## C$_{28}$H$_{34}$CdBr$_6$O$_{10}$ in #2
ML-r2SCAN+rVV10 results
Debye velocity: 1.87 km s⁻¹

## Fm-3m MnS(100) on P21/m Y2S3(10-1)
ML-r2SCAN+rVV10 with HSE06 band edges results
conduction band discontinuity ΔE$_c$ (positive if higher in the film): 1.08 eV

## Zr$_3$V$_2$SnO$_{11}$ in #2
ML-r2SCAN+U results
energy gain of the FM state over the most stable alternative spin configuration: -4 meV per magnetic atom

## Sc$_3$SiS$_2$ in #63
ML-r²SCAN results
stiffness matrix element C$_{13}$: 57 GPa

## MgIr$_5$P in #123, neutral Mg vacancy, Mg-rich
ML-r²SCAN results
energy of formation with atoms fixed at their unrelaxed positions: 3.54 eV

## Tb(IO$_3$)$_3$ in #14, As-on-O substitution
ML-HSE06 results
remark: further charges may be stable; 4f levels left out
E$_c$ − ε(-/0): 1.98 eV

## Ba$_4$SbTe$_2$Au$_3$Br$_{10}$ in #9
ML-HSE06 results
predicted minimum direct band gap with spin-orbit coupling: 2.09 eV

## Zr$_2$AlRu in #166
ML-r²SCAN results
D(E$_F$) with spin-orbit interaction: 0.465 per eV per atom